Estimates for ideal, clean interfaces

YZn (100) grown on Nb5N6 (10-10) / ML-predicted r2SCAN+rVV10 / work of separation 4.57 J/m²
YOF (0001) grown on IrF3 (0001) / ML-predicted r2SCAN+rVV10 / work of separation 0.4 J/m²
V (100) grown on Dy2O2Te (101) / ML-predicted r2SCAN+rVV10 (remark: this method failed a lab check: work of separation) / work of separation 1.96 J/m²
P63mc GaN(11-20) on R-3c Al6Ge5(10-11) / ML-predicted r2SCAN+rVV10 / work of separation 2.23 J/m²
Re (0001) grown on CuInS2 (103) / ML-predicted r2SCAN+rVV10 (remark: this method failed a lab check: work of separation) / work of separation 2.76 J/m²
Cd (0001) grown on ErMg (100) / ML-predicted r2SCAN+rVV10 / work of separation 1.93 J/m²
Zr (0001) on top of Pd2Si (10−11) / ML-predicted r2SCAN+rVV10 (remark: this method has passed no lab check, and failed one on pairs that react) / work of separation 3.79 J/m²
NiAs (10-10) grown on Ru (10-10) / ML-predicted r2SCAN+rVV10 / work of separation 3.26 J/m²